Estimates for ideal, clean interfaces

{"compound": "hexagonal ZrB₂ (0001) deposited on hexagonal BN (0001)", "method": "ML-r2SCAN+rVV10", "remark": "this method failed a lab check: work of separation", "interfacial work of separation [J/m^2]": 0.7}
{"compound": "cubic AgBr (110) deposited on tetragonal CuGaSe₂ (110)", "method": "ML-r2SCAN+rVV10", "interfacial work of separation [J/m^2]": 0.7}
{"compound": "tetragonal Zr₃Te (100) deposited on trigonal MgBe₂N₂ (101̄1)", "method": "ML-r2SCAN+rVV10", "remark": "this method failed a lab check: work of separation", "interfacial work of separation [J/m^2]": 1.2}
{"compound": "Pm-3m MgPd(110) on Pm-3m Ni3Si(111)", "method": "ML-r2SCAN+rVV10", "interfacial work of separation [J/m^2]": 3.2}